BiInS (Pnma) was studied in ML-r2SCAN and r2SCAN+rVV10, where its electronic permittivity equals 11.6.
Within ML-r2SCAN+U, Cs4Mn3F10 (I4/mmm) (remark: without LO-TO splitting) is found to have a top optical phonon of 391 cm⁻¹.
Within an ML model of a learned potential, amorphous Sr42Mg41Ta17 oxide is found to have a density of 4.76 g/cm³.
the silver (111)/1L-ZrSe2 contact was studied in ML-r2SCAN+rVV10 with HSE06 band edges (remark: this method failed a lab check), where its electron barrier equals 0.21 eV.